# A fitted model's guesses for known or invented materials (not calculations)

With ML-r2SCAN+rVV10, we obtain for CaGe2As2 in P4_2mc (absolute temperature 300 K) a lattice thermal conductivity (c) of 1.21 W/(m K).

With ML-r2SCAN meta-GGA, we obtain for Na2GaBiS4 in I-4 (absolute temperature 300 K) a lattice thermal conductivity (c) of 0.87 W/(m K).